These calculated values have been blurred a little, so none is exact

We ran approximate HSE06 on the La_Hf substitutional defect next to F at a site normally held by O in monoclinic HfO2 (space group P21/c) and found that its pair binding energy at total charge -2 is 0.97 eV.
When an extra, interstitial H atom beside S on the As site in CuAu-I ordered InGaAs2 (an ordered alloy) is calculated with approximate HSE06, the complex binding energy with E_F at the valence band's top is -0.45 eV.
When vacancy-mediated indium diffusion in ZrO2 (space group P21/c) (monoclinic, on Zr's site, paired with a vacancy of Zr, charge -5) is calculated with approximate r2SCAN (remark: The guest and the vacancy have formal charges of one sign, so they may repel, and be kept together only by the definition), the hopping barrier for long-range diffusion (along [0 0 1]) is 1.94 eV.
We ran approximate HSE06 on a single P atom replacing C directly beside the Ti-on-Si substitution in 4H-SiC and found that its energy released by the reaction P_C(+1) + Ti_Si(0) → P_C–Ti_Si(+1) is 0.38 eV.
When a nearest-neighbor pair of a Be_Al substitution and a Be_Al substitution in wurtzite AlN is calculated with approximate HSE06, the defect-pair binding energy for Be_Al(-1) + Be_Al(0) → Be_Al–Be_Al(-1) is 0.24 eV.
When the Au_Si-Ga_Si pair in diamond cubic Si (space group Fd-3m) is calculated with approximate HSE06, the binding energy (positive if they attract) (Au_Si(-1) + Ga_Si(-1) → Au_Si–Ga_Si(-2)) is -0.49 eV.
We ran approximate HSE06 on Ga occupying one Al site adjacent to Y on the Al sublattice in α-Al2O3 (remark: some electrons of Ga_Al(-2) may be the host's own) and found that its fixed-charge binding energy (q = -2) is 0.4 eV.